According to ML-DFT (r2SCAN), the (001) BaCuUS$_{4}$ surface [P2$_{1}$/m, no. 11] has a *CO adsorption energy ΔE from r2SCAN of -0.43 eV. At the ML-BEEF-vdW, on RPBE's structures level, the (112) Cr$_{3}$C$_{4}$ surface [Immm, no. 71] shows an adsorption energy ΔE_N calculated with the BEEF-vdW functional of -0.48 eV. According to an ML model of the study of adsorption in HSE06+D4 (starting from r2SCAN+rVV10's structures), the (100) surface of AlRh2Te4 [C2/m] has an E$_{ads}$(H) from HSE06+D4 of -0.34 eV. According to an ML model of the study of adsorption in HSE06 (starting from r2SCAN+rVV10's structures), the (001) surface of Tb2Te3 [Fddd] has a ΔE_S* (HSE06) of -0.19 eV.